Estimates, from a fitted model

Columns: ML-estimated highest zone-center phonon frequency [meV]; ML-estimated Debye temperature [K]
Co2HPO5 is 330, 429
Gd15C19 is 120, 356
S13O34 is 180, 222
Ce4NiIr2O10 is 79, 325
Bi2AuO7Cl is 120, 209
Ca4InN4 is 84, 425
SnV is 37, 344
CeCuS3 is 46, 286
CrAsS4 is 58, 268
ZrSi2Cu2 is 59, 454
C6SN4 is 300, 215
KClF6 (R-3) is 84, 227
Co2FeS4 is 48, 412
MgFeAs is 39, 320
Na3NbO8 is 110, 384
ErMnTe3 (P-1) is 23, 186